Approximate values from a learned model for possibly hypothetical materials (not calculations)

Formula  Symmetry  Functional  Hole mass [m_e]
BiAl7V24O72  P-1  ML-DFT-r2SCAN  14.6
monoclinic Tl2CaCeSe4  P2/m  ML-r2SCAN+rVV10  0.61